# Approximate values from a learned model for materials that may not exist (not first-principles results)

## monoclinic In2ScAc3Se3O6 (No. 11)
ML-r2SCAN shifted to the HSE06 gap results
birefringence at 589 nm: 0.119

## orthorhombic Fe2Sr2O5 (No. 62), V_Fe^× center, Fe-rich
ML-r2SCAN+U results
change of net moment: 2.52 μB

## monoclinic Zn8PtPd2 (No. 12)
ML-r2SCAN meta-GGA results
reflectance (550 nm): 64.5 %

## orthorhombic Cu6Sc4SiGe (No. 47)
ML-r2SCAN meta-GGA results
rms Fermi velocity: 4.09 ×10⁵ m/s

## monoclinic Yb5V2Ga3Ge5Ir5 (No. 10)
ML-r2SCAN meta-GGA results
interband ε2 (1.5 eV): 21.9

## rhombohedral NiTi2P3O12 (No. 167)
ML-r2SCAN+U results
log moment slope with log volume: 0.22

## Ca2Rh3CoAs4 (I4/mmm)
ML-r2SCAN meta-GGA results
reflectance (550 nm): 47.3 %

## Hf2CoGa4 (Cmcm)
ML-r2SCAN meta-GGA results
elastic constant (C44): 77.6 GPa

## tetragonal AuCo3Ru4 (No. 123)
ML-r2SCAN meta-GGA results
highest plasma frequency: 5.50 eV

## CoInSe3 (P63/mmc)
ML-r2SCAN+rVV10 results
states at Fermi level: 0.255 per eV per atom

## rhombohedral AuAg3Y12 (No. 146)
ML-r2SCAN meta-GGA results
interband ε2 (0.5 eV): 57

## hexagonal GaCeP (No. 194)
ML-r2SCAN meta-GGA results
reflectance (650 nm): 41.3 %

## tetragonal Pd7Ti (No. 123)
ML-r2SCAN meta-GGA results
cohesive energy: 4.54 eV/atom

## Ti5ZrAu4 (P4/mmm)
ML-r2SCAN meta-GGA results
absorption of a small sphere in water (700 to 1350 nm): 5.42 μm²/μm³

## cubic Bi24K5 (No. 217)
ML-r2SCAN meta-GGA results
longitudinal sound speed: 2.21 km/s

## trigonal RhLiK2H6 (No. 164)
ML-r2SCAN + SOC results
valence spin splitting coefficient α: 0.0000 eV Å